Within ML-r2SCAN with hybrid band edges, amorphous Y$_{0.6}$Ge$_{0.4}$O$_{1.7}$ deposited on 1L MoS$_{2}$ (remark: a learned potential made the glass; this method failed a lab check) is found to have an electron barrier of 2.35 eV.
Sulfur vacancy hopping in Sc$_{4}$Nb$_{15}$S$_{27}$ [No. 139] (ion charge: -2, path: the easiest) was studied in ML-r2SCAN on a learned potential's paths, where its migration barrier equals 1.90 eV.
SnSi$_{7}$O$_{16}$ [No. 1] was studied in ML-r2SCAN, where its bulk modulus equals 23.3 GPa.
Pd2Ga on ZnO(000-1) was studied in ML-r2SCAN with HSE06 band edges (remark: this method failed a lab check), where its electron barrier equals 0.40 eV.
a-Al–Si–B–P–O (15.9 at.% Al, 10.5 at.% Si, 5.4 at.% B, 4.3 at.% P and 63.8 at.% O) was studied in ML-r2SCAN+rVV10 (remark: a learned potential made the glass), where its Young's modulus equals 74 GPa.
Within ML-r2SCAN+rVV10, Ba$_{17}$CaZn$_{6}$Bi$_{6}$Sb$_{2}$ [No. 42] is found to have an estimated band gap of 0.16 eV.
Within ML-r2SCAN+rVV10, an Al$_{3}$Sc (111)/Sr-terminated orthorhombic perovskite-structured SrHfO$_{3}$ (010) stack (remark: this method failed a lab check) is found to have a work of separation of 1.03 J/m².
tetragonal AlGaAs$_{2}$ (100) [zincblende (110)] on a hexagonal InN (11$\bar{2}$0) substrate was studied in ML-r2SCAN+rVV10 with HSE06 band edges, where its valence offset (film less substrate) equals 0.85 eV.
Within ML-r2SCAN, TiW deposited on amorphous ZrO$_{2}$ (remark: a learned potential made the glass; this method failed a lab check) is found to have an effective work function of 3.79 eV.
an Ag (001)/cuprite-structured Cu$_{2}$O (111) stack was studied in ML-r2SCAN+rVV10 with HSE06 band edges, where its electron barrier equals 0.94 eV.
NaBa$_{4}$Be$_{2}$Zr$_{2}$B$_{6}$O$_{18}$ICl$_{2}$ [No. 102] was studied in ML-r2SCAN, where its static permittivity equals 9.7.
Within ML-r2SCAN+rVV10 with HSE06 band edges, the orthorhombic CaAg (111)/tetragonal ZrO$_{2}$ (001) interface, coincidence cell 3 (remark: this method failed a lab check) is found to have an electron barrier of 0.75 eV.
crystalline W$_{3}$TiN$_{4}$ deposited on amorphous HfSiO$_{4}$ was studied in ML-r2SCAN (remark: a learned potential made the glass), where its unrelaxed work of separation equals 0.93 J/m².
TmCoGe [No. 62] was studied in ML-PBEsol, where its phonon-limited resistivity at 300 K equals 90 μΩ cm.
Within ML-r2SCAN+rVV10, Be$_{4}$Sb$_{2}$Te$_{3}$ [No. 115] is found to have a mean lattice thermal conductivity with one isotope of each element at 300 K by the Boltzmann equation in r2SCAN of 50 W/(m K).
Mg2Pd2H [Cmce] was studied in ML-r2SCAN, where its plasma frequency equals 5.66 eV.
Within ML-r2SCAN, Ca2As2O7 [C2/c] is found to have a bulk modulus of 79 GPa.
Paired Co-on-In and In-on-Co antisites in In$_{7}$CoB$_{2}$O$_{15}$ [No. 2] (charge: 0) was studied in ML-r2SCAN, where its energy to exchange two nearby atoms equals 0.89 eV.
A nickel dopant on a copper site in orthorhombic BaCu$_{2}$Se$_{2}$ (under the most favorable growth conditions for the defect) was studied in ML-r2SCAN with HSE06 band edges (remark: further charges may be stable), where its formation energy with Fermi level in mid gap equals 0.63 eV.
Within ML-r2SCAN, AgInW$_{2}$O$_{8}$ [No. 13] is found to have a shear modulus of 39.6 GPa.
Within ML-r2SCAN, Si-doped Ni at 800 K is found to have a free energy of segregation to grain boundaries of -0.39 eV.
Within ML-r2SCAN, a neutral titanium vacancy in Ti$_{4}$Zn$_{2}$O [No. 12] (in the titanium-rich limit) is found to have a defect formation energy of 2.34 eV.
RbBi(SIrN)4 [P21212] was studied in ML-r2SCAN, where its static permittivity equals 18.4.
Within ML-r2SCAN, Nd$_{3}$Y$_{2}$Ge$_{6}$Bi$_{2}$Ir$_{8}$ [No. 59] is found to have a bulk modulus of 137 GPa.